Values estimated by a neural network for possibly hypothetical materials (not first-principles results)

Calculations on CrPt$_{3}$Sc$_{2}$ in P4/mmm, No. 123 with ML-r²SCAN yield a D(E$_{F}$) of 0.509 per eV per atom. With ML-r²SCAN, we obtain for pyrite-type As$_{2}$Pd a D(E$_{F}$) of 0.119 per eV per atom.